Calculated results with some random noise added

crystal & space group & case & method & remark & result \\
\hline
wurtzite GaN & - & O$_{\mathrm{N}}$–Zn$_{\mathrm{Ga}}$ complex & approximate hybrid DFT (HSE06) & - & binding energy (positive if they attract) (between neutral defects) 4.13 eV \\
wurtzite AlN & - & C$_{\mathrm{N}}$–Hf$_{\mathrm{Al}}$ complex & approximate hybrid DFT (HSE06) & - & binding energy (positive if they attract) (between neutral defects) 4.24 eV \\
InGaZnO4 & P2/m & W on In's site next to a vacancy of Zn, an ordered alloy & approximate hybrid DFT (HSE06) & W_In(+3) may not be converged & binding energy (positive if they attract) (W_In(+3) + v_Zn(-2) → W_In–v_Zn(+1)) 2.38 eV \\
rutile TiO$_{2}$ & - & Al$_{\mathrm{Ti}}$–Ga$_{\mathrm{Ti}}$ complex & approximate hybrid DFT (HSE06) & sensitive to the host's soft mode & binding energy (positive if they attract) (between neutral defects) 0.38 eV \\
monoclinic HfO$_{2}$ & P2$_{1}$/c & Nb$_{\mathrm{Hf}}$–O$_{\mathrm{i}}$ complex & approximate hybrid DFT (HSE06) & - & binding energy (positive if they attract) (Nb_Hf(0) + O_i(-2) → Nb_Hf–O_i(-2)) 0.43 eV \\
alpha-Al2O3 & R-3c & La on Al's site next to Ti on Al's site & approximate hybrid DFT (HSE06) & - & binding energy (positive if they attract) (La_Al(+1) + Ti_Al(+1) → La_Al–Ti_Al(+2)) -0.03 eV \\
zincblende GaAs & F-43m & In$_{\mathrm{Ga}}$–Vac$_{\mathrm{As}}$ complex & approximate hybrid DFT (HSE06) & v_As can rearrange into a lower defect & binding energy (positive if they attract) (Fermi level at mid-gap) 1.01 eV \\
β-Si$_{3}$N$_{4}$ & - & Ge$_{\mathrm{Si}}$–Si$_{\mathrm{N}}$ complex & approximate hybrid DFT (HSE06) & Ge_Si–Si_N can rearrange into a lower defect & binding energy (positive if they attract) (Ge_Si(0) + Si_N(+2) → Ge_Si–Si_N(+2)) 1.61 eV \\
cubic diamond (C) & - & As$_{\mathrm{C}}$–Si$_{\mathrm{C}}$ complex & approximate hybrid DFT (HSE06) & - & binding energy (positive if they attract) (Fermi level at mid-gap) -2.15 eV \\
diamond cubic Si & Fd-3m & Au$_{\mathrm{Si}}$–Cr$_{\mathrm{i}}$ complex & approximate hybrid DFT (HSE06) & - & binding energy (positive if they attract) (Au_Si(0) + Cr_i(+1) → Au_Si–Cr_i(+1)) 0.9 eV \\
cubic BN & - & Be$_{\mathrm{B}}$–H$_{\mathrm{i}}$ complex & approximate hybrid DFT (HSE06) & - & binding energy (positive if they attract) (Be_B(-1) + H_i(+1) → Be_B–H_i(0)) 1.56 eV \\
MgO & Fm-3m & Ti on Mg's site next to a vacancy of Mg & approximate hybrid DFT (HSE06) & - & binding energy (positive if they attract) (between neutral defects) 8.44 eV \\
zinc-blende SiGe & F-43m & Sn on Ge's site next to Sn on Ge's site, an ordered alloy & approximate hybrid DFT (HSE06) & Sn_Ge–Sn_Ge(0) can rearrange into a lower defect; Sn_Ge(0) can rearrange into a lower defect & binding energy (positive if they attract) (Fermi level at mid-gap) -0.03 eV \\
Cu2 O1 & Pn-3m & Cl$_{\mathrm{O}}$–Vac$_{\mathrm{O}}$ complex & approximate hybrid DFT (HSE06) & - & binding energy (positive if they attract) (Cl_O(+1) + v_O(0) → Cl_O–v_O(+1)) 0.37 eV \\
4H-SiC & - & Mg$_{\mathrm{Si}}$–F$_{\mathrm{i}}$ complex & approximate hybrid DFT (HSE06) & - & binding energy (positive if they attract) (between neutral defects) 3.78 eV \\
monoclinic Ga$_{2}$O$_{3}$ & - & Ca$_{\mathrm{Ga}}$–Sn$_{\mathrm{Ga}}$ complex & approximate hybrid DFT (HSE06) & - & binding energy (positive if they attract) (Ca_Ga(-1) + Sn_Ga(+1) → Ca_Ga–Sn_Ga(0)) 0.26 eV \\